Surrogate-model predictions

C2/m Nb2Se(001) on P63/mmc Os(10-11) by surrogate r2SCAN+rVV10 -> work of separation 2.9 J m-2
Sr(001) bonded to ReO$_3$(110) by surrogate r2SCAN+rVV10 (remark: this method has passed no lab check, and failed one on pairs that react) -> work of separation 2.24 J m-2